Machine-learning estimates, not calculations

Crystal	Theory	Remark	Work of separation per unit area [J m-2]
P63/mmc Tc(0001) on Pm-3m Cu3Au(111)	estimated r2SCAN+rVV10	-	4.24
P63/mcm Zr5Al3C(0001) on F-43m AlAs(111)B	estimated r2SCAN+rVV10	this method failed a lab check: work of separation	2.69
hexagonal YGa2 (10-11) on a rhombohedral RbTmO2 (10-11) substrate	estimated r2SCAN+rVV10	this method failed a lab check: work of separation	0.73
Pm-3m MgAu(100) on P-3m1 SrMg2Bi2(10-11)	estimated r2SCAN+rVV10	this method failed a lab check: work of separation	1.18
cubic AlAs (110) on an orthorhombic MoO3 (100) substrate	estimated r2SCAN+rVV10	-	0.94
hexagonal Ti2InN (0001) on an anti-ThCr2Si2-type La2BiO2 (103) substrate	estimated r2SCAN+rVV10	-	2.41
tetragonal NbTe4 (110) on a monoclinic MgV2O6 (10-1) substrate	estimated r2SCAN+rVV10	this method failed a lab check: work of separation	0.35
P63/mmc Ti2AlC(0001) on Pm-3m LaZn(110)	estimated r2SCAN+rVV10	-	2.84
Fd-3m LaMg2(111) on Pbcn W2C(101)	estimated r2SCAN+rVV10	-	3.32
Fm-3m Al(111) on P213 RuGe(100)	estimated r2SCAN+rVV10	this method failed a lab check: work of separation	3.07
rhombohedral LiPb (11-20) on a tetragonal PbTiO3 (100) substrate	estimated r2SCAN+rVV10	this method failed a lab check: work of separation	1.33
orthorhombic PtGe2 (110) on a cubic ZnGa2O4 (110) substrate	estimated r2SCAN+rVV10	this method failed a lab check: work of separation	1.43
sulvanite-type Cu3TaTe4 (110) on a monoclinic As2Se3 (010) substrate	estimated r2SCAN+rVV10	-	0.4
cubic LaRu2 (110) on a body-centered cubic Ta (110) substrate	estimated r2SCAN+rVV10	-	4.53
rhombohedral Bi (0001) on a trigonal BaMg2P2 (0001) substrate	estimated r2SCAN+rVV10	this method failed a lab check: work of separation	0.54
P-4m2 AlGaAs2(100) [zincblende (110)] on I-42d CuGaSe2(110)	estimated r2SCAN+rVV10	-	1.56